Approximate values: calculated results with some random noise added.

The approximate r2SCAN (VASP, on a learned potential's structure, coarse mesh) number for the ΔE_seg per defect of a Σ17(223) grain boundary in Cu with S for its roomy atom, in a 2-fold cell is about -0.48 eV.
Checked the approximate HSE06 transition level ε(0/+1) measured from the VBM for a La vacancy in rhombohedral AlLaO₃ (No. 167) and got about -0.29 eV.
For diffusion of interstitial Fe in hexagonal Si₃N₄ (No. 176, β-phase, 1+ charge state, unpaired electrons: 3), the migration barrier along [0 0 1] at the approximate HSE06 level of theory is 0.06 eV.
Using approximate HSE06, we find that the dopant energy difference (Si₀.₅Ge₀.₅ interior minus Ge interior) for Tl in place of Ge or Si at the interface of Si0.5Ge0.5 on Ge(001) (1.55×10¹⁴ per cm²) (remark: the alloy is an ordered stand-in) is 0.25 eV.
Based on approximate HSE06 with spin–orbit coupling, the segregation energy with respect to a bulk site for the Al impurity occupying Si site 4 in the amorphous Ti₀.₅₀Si₀.₅₀ contact film on Si (sample 15, neighbouring atoms: 6 Ti and 2 Si) is estimated at -1.11 eV.
The entry for a Mg-on-Hf substitution paired with an O vacancy in orthorhombic HfO₂ (No. 29) records the approximate r2SCAN metastable transition level ε(−4/−3) measured from the VBM as 5.06 eV.
The approximate r2SCAN+rVV10 with HSE06 band edges number for the valence band offset of WSe₂ with respect to PtTeSe of a PtTeSe/WSe₂ heterobilayer (remark: this method failed a lab check: barrier for holes) is about 0.0 eV.
